{"formula": "CuGa2In4Sc4Zr6", "sg": "P-1, triclinic", "xc": "ML-r2SCAN meta-GGA", "minimum unscreened plasma energy over polarizations [eV]": 1.73}
{"formula": "Pd9CrTi2", "sg": "P4/mmm, tetragonal", "xc": "ML-r2SCAN meta-GGA", "minimum unscreened plasma energy over polarizations [eV]": 2.27}
{"formula": "AlAgSrGe2", "sg": "I-4m2, tetragonal", "xc": "ML-r2SCAN meta-GGA", "minimum unscreened plasma energy over polarizations [eV]": 3.08}
{"formula": "Ru3V2Si", "sg": "P-3m1, trigonal", "xc": "ML-r2SCAN meta-GGA", "minimum unscreened plasma energy over polarizations [eV]": 2.03}
{"formula": "Al9Ga2Mg", "sg": "I4_1/amd, tetragonal", "xc": "ML-r2SCAN meta-GGA", "minimum unscreened plasma energy over polarizations [eV]": 7.61}
{"formula": "Pd6TlScMg2C5", "sg": "P1, triclinic", "xc": "ML-r2SCAN meta-GGA", "minimum unscreened plasma energy over polarizations [eV]": 1.81}
{"formula": "Sn3Cu4Ba2Ge", "sg": "P-4m2, tetragonal", "xc": "ML-r2SCAN meta-GGA", "minimum unscreened plasma energy over polarizations [eV]": 3.40}
{"formula": "NiLaSe", "sg": "P3m1, trigonal", "xc": "ML-r2SCAN meta-GGA", "minimum unscreened plasma energy over polarizations [eV]": 2.13}
{"formula": "ZrSc4N2", "sg": "R3m, rhombohedral", "xc": "ML-r2SCAN meta-GGA", "minimum unscreened plasma energy over polarizations [eV]": 0.82}
{"formula": "Ga2Cr2V3", "sg": "C2/m, monoclinic", "xc": "ML-r2SCAN meta-GGA", "minimum unscreened plasma energy over polarizations [eV]": 1.51}
{"formula": "Hf3Ti2V3Si2Ir2", "sg": "I4/mmm, tetragonal", "xc": "ML-r2SCAN meta-GGA", "minimum unscreened plasma energy over polarizations [eV]": 1.70}
{"formula": "AgCo3Sr2P4", "sg": "P-4m2, tetragonal", "xc": "ML-r2SCAN meta-GGA", "minimum unscreened plasma energy over polarizations [eV]": 2.15}
{"formula": "W5Ge3N", "sg": "P6_3/mcm, hexagonal", "xc": "ML-r2SCAN meta-GGA", "minimum unscreened plasma energy over polarizations [eV]": 3.12}
{"formula": "LaAu2ZnIn", "sg": "I-4m2", "xc": "ML-r2SCAN meta-GGA", "minimum unscreened plasma energy over polarizations [eV]": 4.60}
{"formula": "Ir2NbSe6", "sg": "C2/m, monoclinic", "xc": "ML-r2SCAN+rVV10", "minimum unscreened plasma energy over polarizations [eV]": 1.08}
{"formula": "PdAg6Au5", "sg": "C2/m", "xc": "ML-r2SCAN meta-GGA", "minimum unscreened plasma energy over polarizations [eV]": 7.22}